formula	method	remark	ideal work of separation with unrelaxed surfaces [J m-2]
ZrO₂ covered by crystalline HfAlN₂	ML-DFT (r2SCAN)	a learned potential made the glass	3.55
ZrO₂ covered by PbW	ML-DFT (r2SCAN)	a learned potential made the glass	0.35
largely disordered Zr3Rh on amorphous ZrO2	ML-DFT (r2SCAN)	a learned potential made the glass	4.33
HfO₂ covered by crystalline Sr₃ZrN₄, with 7 interfacial O atoms per nm²	ML-DFT (r2SCAN)	a learned potential made the glass	3.00
MnNb on amorphous ZrO2 with 7 O/nm² between them	ML-DFT (r2SCAN)	a learned potential made the glass	3.08
HfO₂ covered by Cr₃Cu	ML-DFT (r2SCAN)	a learned potential made the glass	2.20
HfO₂ covered by Ga, with 7 interfacial O atoms per nm²	ML-DFT (r2SCAN)	a learned potential made the glass	3.06
Al₂O₃ covered by crystalline Mo₃VN₄	ML-DFT (r2SCAN)	a learned potential made the glass	1.40
MnGe on amorphous HfSiO4	ML-DFT (r2SCAN)	a learned potential made the glass	0.33
HfO₂ covered by Zr₃Ba	ML-DFT (r2SCAN)	a learned potential made the glass	2.48
Ca3Ag on amorphous Al2O3	ML-DFT (r2SCAN)	a learned potential made the glass	2.62
Al₂O₃ covered by crystalline Zr₃Hf, with 7 interfacial O atoms per nm²	ML-DFT (r2SCAN)	a learned potential made the glass	2.36
BaBi on amorphous HfO2	ML-DFT (r2SCAN)	a learned potential made the glass	1.73
Zn3Ta on amorphous ZrO2	ML-DFT (r2SCAN)	a learned potential made the glass	1.19
Al₂O₃ covered by crystalline Mo₃Nb	ML-DFT (r2SCAN)	a learned potential made the glass	2.32
Al₂O₃ covered by crystalline Ag₃Sr	ML-DFT (r2SCAN)	a learned potential made the glass	1.76